Estimates for ideal, clean interfaces

When Ag2F (10-10) [P-3m1] on InGaO3 (10-12) [P63/mmc] is calculated with surrogate r2SCAN+rVV10 (remark: this method failed a lab check: work of separation), the work of separation is 1.16 J/m².
We ran surrogate r2SCAN+rVV10 on Ga2AsP (100) [P-4m2] [zincblende (110)] on SnO2 (100) [P42/mnm] and found that its work of separation is 1.09 J/m².
We ran surrogate r2SCAN+rVV10 on Ti5Se4 (110) [I4/m] on SrTiN2 (001) [P4/nmm] (remark: this method failed a lab check: work of separation) and found that its work of separation is 0.64 J/m².
When Cu (100) [Fm-3m] on ZrW2 (111) [Fd-3m] is calculated with surrogate r2SCAN+rVV10, the work of separation is 4.14 J/m².
We ran surrogate r2SCAN+rVV10 on AuZn (111) [Pm-3m] on Sc5Ge3 (0001) [P63/mcm] and found that its work of separation is 3.24 J/m².
When ZrRh3 (111) [Pm-3m] on InSe (0001) [R3m] is calculated with surrogate r2SCAN+rVV10 (remark: this method failed a lab check: work of separation), the work of separation is 1.32 J/m².
We ran surrogate r2SCAN+rVV10 on Rh (111)/C40-type TaSi2 (10−11) (remark: this method has passed no lab check, and failed one on pairs that react) and found that its work of separation is 4.75 J/m².
When SrY2O4 (001) [Pnma] on P2O5 (100) [Pnma] is calculated with surrogate r2SCAN+rVV10, the work of separation is 0.69 J/m².
We ran surrogate r2SCAN+rVV10 on Al (100) [Fm-3m] on LiOH (001) [P4/nmm] (remark: this method failed a lab check: work of separation) and found that its work of separation is 0.21 J/m².
We ran surrogate r2SCAN+rVV10 on CaZnF4 (001) [I41/a] on SeO2 (100) [P42/mbc] and found that its work of separation is 0.5 J/m².
When NbRu (111) [P4/mmm] on KDyS2 (10-14) [R-3m] is calculated with surrogate r2SCAN+rVV10 (remark: this method failed a lab check: work of separation), the work of separation is 1.83 J/m².
We ran surrogate r2SCAN+rVV10 on Pnma Pt3Ge2(100) on P21/m HfSe3(001) (remark: this method failed a lab check: work of separation) and found that its work of separation is 1.34 J/m².